Neural-network predictions for possibly hypothetical materials.

## Ru2B3 on H-terminated diamond(110)
ML-r2SCAN results
interface energy E_int: 1.43 J/m^2